Rough figures, taken from calculations and perturbed at random

HfZrO4 (space group Pc), Al_Zr-La_Hf complex, an ordered alloy
functional: approximate HSE06
remark: the host may rearrange around Al_Zr–La_Hf(+1); the host may rearrange around Al_Zr–La_Hf(0)
(+1/0) level measured from the valence band maximum: 0.43 eV

monoclinic HfO2 (space group P21/c), 1NN complex of the V_O defect with substitutional Zr on the Hf site
functional: approximate HSE06
ε(0/-1) referenced to the valence band edge: 5.36 eV

β-Ga2O3, N occupying one O site directly beside In at a site normally held by Ga
functional: approximate HSE06
transition level above valence band (+1/0): 1.39 eV

cubic Y2O3 (space group Ia-3), nearest-neighbor pair of an O vacancy and a Ge atom occupying an Y site
functional: approximate HSE06
distance of the +3/+1 level below the conduction band: 2.38 eV

silicon, Bi_Si substitution next to a silicon vacancy
functional: approximate HSE06
energy released by the reaction Bi_Si(+1) + v_Si(-1) → Bi_Si–v_Si(0): 2.09 eV

α-Al2O3 (space group R-3c), Ga occupying one Al site and Ge substituting for Al side by side
functional: approximate HSE06
binding energy with pair and constituents neutral: 0.02 eV

wurtzite GaN, B in place of one Ga atom paired with C at a Ga site
functional: approximate HSE06
binding energy (positive if they attract) (B_Ga(0) + C_Ga(+2) → B_Ga–C_Ga(+2)): 1.36 eV

wurtzite ZnO (space group P63mc), nearest-neighbour pair of Si at a site normally held by Zn and Ag occupying one Zn site
functional: approximate HSE06
+2/+1 thermodynamic level below the CBM: 2.05 eV